Surrogate-model predictions

| crystal | space group | case | theory | result |
|---|---|---|---|---|
| tetragonal HfSiO4 | I4_1/amd | Sn_Hf–Ti_Si | ML-predicted HSE | E_b (energy released on pairing) for neutral defects 0.18 eV |
| 2H-WS2 | P6_3/mmc | Y_W–C_i | surrogate HSE | E_b (energy released on pairing) for neutral defects 2.7 eV |
| zincite (ZnO) | - | Cr_i–H_i | estimated HSE | E_b (energy released on pairing) for neutral defects 0.46 eV |
| monoclinic HfZrO4 | Pc | Mn_Hf–Te_O, long-range-ordered alloy | estimated HSE | E_b (energy released on pairing) for (Mn_Hf-Te_O)[+] from Mn_Hf[-] + Te_O[2+] 2.09 eV |
| bixbyite In2O3 | Ia-3 | S_O–Zr_In | surrogate HSE | E_b (energy released on pairing) for (S_O-Zr_In)[5+] from S_O[4+] + Zr_In[+] -1.31 eV |
| 4H-SiC | - | Ge incorporated on the Si sublattice next to the vanadium interstitial | ML-predicted HSE | E_b (energy released on pairing) for n-type limit, E_F = E_c 0 eV |
| monoclinic ZrO2 | P2_1/c | C_O–Cr_i | estimated HSE | E_b (energy released on pairing) for n-type limit, E_F = E_c 0.37 eV |
| molybdenite (MoS2) | P6_3/mmc | Cl_i–N_i | ML-HSE | E_b (energy released on pairing) for (Cl_i-N_i)[0] from Cl_i[0] + N_i[0] 1.53 eV |